# Predictions of a model fitted to DFT for real and hypothetical materials (not first-principles results)

Cs2KTm3Si3O12 in P212121, No. 19 by ML-r²SCAN+rVV10 => elastic modulus (E) 134 GPa
ordered MgGa2SnAs1.2P2.8 in P1, No. 1 by ML-DFT (r2SCAN) => elastic modulus (E) 99 GPa